Machine-learning estimates, not calculations

Compound & Theory & Remark & Result \\
\hline
Pb(001)/NbB(010) & estimated r²SCAN+rVV10 & this method has passed no lab check, and failed one on pairs that react & interface separation energy 2.16 J/m² \\
cubic ScPd3(111)/cubic Pd3Sn(111) interface & estimated r²SCAN+rVV10 & - & work of separation per unit area 3.53 J/m² \\
Pm-3m TbHg(111) on Fm-3m Cu(110) & estimated r²SCAN+rVV10 & - & work of separation per unit area 2.68 J/m² \\
cubic perovskite RbCaF3(100)/cubic MgTe2(100) interface & estimated r²SCAN+rVV10 & - & work of separation per unit area 0.45 J/m² \\
hexagonal FeSn(10-10)/tetragonal CsN3(101) interface & estimated r²SCAN+rVV10 & this method failed a lab check: work of separation & work of separation per unit area 0.49 J/m² \\
tetragonal BaTiO3(110)/tetragonal LaCuOSe(100) interface & estimated r²SCAN+rVV10 & - & work of separation per unit area 1.11 J/m² \\
Cmcm CaAg(001) on I4mm BaSrTi2O6(100) [perovskite (110)] & estimated r²SCAN+rVV10 & this method failed a lab check: work of separation & work of separation per unit area 1.63 J/m² \\
Fm-3m YB12(111) on P6/mmm FeSn(10-10) & estimated r²SCAN+rVV10 & - & work of separation per unit area 3.43 J/m² \\
cubic TiC(100)/monoclinic Sr2B2O5(001) interface & estimated r²SCAN+rVV10 & this method failed a lab check: work of separation & work of separation per unit area 0.71 J/m² \\
orthorhombic ScGe(001)/hexagonal NbSe2(0001) interface & estimated r²SCAN+rVV10 & - & work of separation per unit area 1.28 J/m² \\
Fd-3m ZnFe2O4(100) on C2/m Ga2O3(100) & estimated r²SCAN+rVV10 & - & work of separation per unit area 1.35 J/m² \\
Pc Ag2ZnSiS4(010) on Pnnm In4Se3(010) & estimated r²SCAN+rVV10 & - & work of separation per unit area 0.28 J/m² \\
hexagonal TaS2(0001)/cubic ScSb(100) interface & estimated r²SCAN+rVV10 & - & work of separation per unit area 0.68 J/m² \\
hexagonal Zr5Si3(0001)/face-centered cubic Pd(111) interface & estimated r²SCAN+rVV10 & - & work of separation per unit area 4.57 J/m² \\
orthorhombic NaAlF4(010)/cubic CdS(110) interface & estimated r²SCAN+rVV10 & - & work of separation per unit area 0.26 J/m² \\
body-centered cubic Na(110)/cubic Cu3Au(100) interface & estimated r²SCAN+rVV10 & - & work of separation per unit area 1.46 J/m² \\
Pm-3m Ti3InN(100) on R3m InSe(0001) & estimated r²SCAN+rVV10 & this method failed a lab check: work of separation & work of separation per unit area 1.8 J/m² \\
Pm-3m YbHg(110) on Fm-3m VN(100) & estimated r²SCAN+rVV10 & - & work of separation per unit area 1.71 J/m² \\
body-centered cubic V(110)/orthorhombic ZrPtGe(100) interface & estimated r²SCAN+rVV10 & - & work of separation per unit area 3.9 J/m² \\
P4/nmm TaMoN(001) on Pnma BaCu2S2(001) & estimated r²SCAN+rVV10 & this method failed a lab check: work of separation & work of separation per unit area 1.5 J/m² \\
Pm-3m SrMg(100) on P213 CoSi(100) & estimated r²SCAN+rVV10 & - & work of separation per unit area 2.58 J/m² \\
hexagonal SrAg5(10-10)/hexagonal NbN(10-10) interface & estimated r²SCAN+rVV10 & - & work of separation per unit area 1.93 J/m² \\
cubic LuMg(100)/hexagonal Ta2AlC(0001) interface & estimated r²SCAN+rVV10 & - & work of separation per unit area 3.57 J/m² \\
hexagonal Sr(10-11)/H-phase Ti2AlN(0001) interface & estimated r²SCAN+rVV10 & - & work of separation per unit area 1.92 J/m² \\